Machine-learning estimates for known or invented materials (not calculations).

| compound | symmetry | method | maximum plasma energy ħω_p [eV] |
|---|---|---|---|
| Ir10YLa | Pmmm | ML-r²SCAN | 5.4 |
| NbReSi | P-1 | ML-r²SCAN | 2.4 |
| Ti4PtN3 | I4mm | ML-r²SCAN | 4.3 |
| RuMn7O16 | Cmmm | ML-r²SCAN+U | 1.2 |
| Ba4ZnGa4Sn3 | R3m | ML-r²SCAN | 2.7 |
| Hg2CaSi2 | P4/nmm | ML-r²SCAN | 5.1 |
| Pb | R-3m | ML-r²SCAN | 8.4 |
| Y3MgAg | Cmcm | ML-r²SCAN | 2.8 |
| VPt9Zn2 | P4/mmm | ML-r²SCAN | 4.6 |
| AlNb8Ge7As8 | P-4m2 | ML-r²SCAN | 2.7 |
| Ga4IrLa | Cmcm | ML-r²SCAN | 5.5 |
| Fe2AgCu9 | P4/mmm | ML-r²SCAN | 5.1 |